At the ML-r2SCAN+rVV10 with HSE06 band edges level, orthorhombic Al₂TiO₅ (010)/tetragonal CuInSe₂ (110) shows an Ev(film) - Ev(substrate) of -3.2 eV.